Formula; Space group; Case; Theory; Remark; Result
hexagonal ZnCuLa; P6̄m2, No. 187; -; ML-r²SCAN; -; E_f -0.27 eV/atom
monoclinic TlNpLaKS₄; P2/m, No. 10; Tl-on-Np antisite defect; ML-HSE; further charges may be stable; (1+/0) level relative to the valence band maximum 0.28 eV
1L-MoSe₂ in contact with Ta₂Se; -; -; ML-r²SCAN+rVV10; -; unrelaxed work of separation W_sep 0.35 J m-2
Tl2In3I5; C2/m; -; ML-r²SCAN+rVV10; -; electron effective mass 0.30 m₀
Ra(110) (Im3̄m) on BaZnOS(010) (Cmcm); -; -; ML-r²SCAN+rVV10; this method failed a lab check; ideal work of separation (W_sep) 0.63 J m-2
hexagonal Sn₃Sc₄Y₂Te₃; P6₃/mmc, No. 194; -; ML-HSE; -; predicted Eg 0.00 eV
Ti₂AlC(0001) (P6₃/mmc)/TlBiTe₂(101̄4) (R3̄m); -; -; ML-r²SCAN+rVV10 with HSE06 band edges; this method failed a lab check; electron injection barrier -0.27 eV
melt-quenched amorphous ITZO (Zn:In:Sn = 37:36:27); -; -; ML-r²SCAN+rVV10; a learned potential made the glass; formation energy E_f -1.71 eV/atom
junction between InₓGa₁₋ₓAs (x = 0.0625) and Al₀.₈₇₅Ga₀.₁₂₅As₀.₁₈₇₅Sb₀.₈₁₂₅ (substrate: Ge(110)); -; -; ML-HSE06 + SOC; this method failed a lab check; VBO (first layer relative to the second layer) -0.62 eV
triclinic Al₂Y₂Te₃As₂O₂₀; P1̄, No. 2; -; ML-HSE; -; predicted Eg 4.41 eV
(101̄1) hexagonal Au₂Pd₃Fe₁₅ surface; P6̄m2, No. 187; -; ML-r²SCAN; -; specific surface energy 1.94 J m-2
melt-quenched amorphous Zr₃₆.₁Mg₂.₃O₃₅.₇N₂₅.₉; -; -; ML-r²SCAN with HSE06's shift; "a learned potential made the glass; this method failed a lab check"; predicted Tauc optical gap 3.12 eV
Sc₂O₃(110) (Ia3̄)/Sr₄As₂O(001) (I4/mmm) heterostructure; -; -; ML-r²SCAN+rVV10 with HSE06 band edges; -; VBO (film relative to the substrate) -3.40 eV
rhombohedral Ba₇ZrB₆O₁₈; R3̄, No. 148; substitutional Nb impurity at the Zr site; ML-r²SCAN with HSE06 band edges; further charges may be stable; (0/1-) level relative to the valence band maximum 4.09 eV
orthorhombic Co₃WP₄; Imm2, No. 44; -; ML-r²SCAN; -; predicted Eg 0.00 eV
melt-quenched amorphous tungsten lanthanum magnesium oxide (W₀.₅La₀.₃Mg₀.₂O₂.₁₅); -; -; ML-r²SCAN with HSE06's shift; "a learned potential made the glass; this method failed a lab check"; predicted Tauc optical gap 4.46 eV
ZnTe(110) (F4̄3m)/Ag₂BaS₂(0001) (P3̄m1) heterostructure; -; -; ML-r²SCAN+rVV10 with HSE06 band edges; -; VBO (film relative to the substrate) 0.39 eV
amorphous As21Sb22S25Te32; -; -; ML-r²SCAN; a learned potential made the glass; static relative permittivity 26.4
triclinic La₄Cu₂Si₄AgPd₄; P1, No. 1; -; ML-r²SCAN; -; Drude plasma energy ħΩ_p 2.71 eV
FeVO4; Pnc2; -; ML-r²SCAN+U; -; mean linear CTE at 300 K 8.2 ppm/K
tetragonal AlInMgS₄; I4̄, No. 82; -; ML-r²SCAN and r²SCAN+rVV10; -; ε∞ 4.54
InGa12Al3N16; I-43m; -; ML-r²SCAN; -; ε∞ 5.28
Mg3InGaO6; R3m; at 300 K; ML-r²SCAN; -; lattice contribution to thermal conductivity in the isotopically pure limit 25.1 W/mK
junction between BiScₓIn₁₋ₓO₃ (x = 0.5) and YInO₃ (substrate: SrHfO₃(001)); -; -; an ML model of a dielectric-dependent hybrid + SOC; this method failed a lab check; CBO (second layer relative to the first layer) 0.52 eV
FeCo(110) (Pm3̄m) on MoTe₂(0001) (P6₃/mmc); -; -; ML-r²SCAN+rVV10; this method failed a lab check; ideal work of separation (W_sep) 1.21 J m-2
ScB13C; Pnna; -; ML-r²SCANh; -; static dielectric constant κ 13.6
amorphous In68Sr32 oxide; -; -; ML-r²SCAN with HSE06's shift; "a learned potential made the glass; this method failed a lab check"; predicted Tauc optical gap 2.43 eV
NiSb₂ contact on InP(001); -; -; ML-r²SCAN with HSE06 band edges; this method failed a lab check; electron injection barrier 0.50 eV
In(101) on Ca-ended CaSnO3(010) (orthorhombic perovskite structure); -; -; ML-r²SCAN+rVV10 with HSE06 band edges; -; electron injection barrier 0.37 eV
Be₅Au contact on Si(001); -; -; ML-r²SCAN; -; interface energy E_int 1.10 J m-2
YSn₃ contact on 4H-SiC(0001̄); -; -; ML-r²SCAN; -; interface energy E_int 1.24 J m-2
orthorhombic Al₂O₂Se; Cmc2₁, No. 36; Al-on-Se antisite defect, optimal growth conditions for forming the defect; ML-r²SCAN with HSE06 band edges; further charges may be stable; defect formation energy E^f for a mid-gap Fermi level 5.17 eV